Estimates for ideal, clean interfaces

film of Ru2B3 (10-11) (P6_3/mmc) on TaRu (110) (P4/mmm); ML-r2SCAN+rVV10; work of separation: 5.3 J/m²
film of Na (100) (Im-3m) on Cs2HgO2 (001) (I4/mmm); ML-r2SCAN+rVV10 (remark: this method failed a lab check: work of separation); work of separation: 0.55 J/m²
Fm-3m ZrO2(111) on Pm-3m BaZrO3(100); ML-r2SCAN+rVV10; work of separation: 1.61 J/m²
P4/mmm CoPt(101) on Pm-3m NbO(110); ML-r2SCAN+rVV10; work of separation: 2.02 J/m²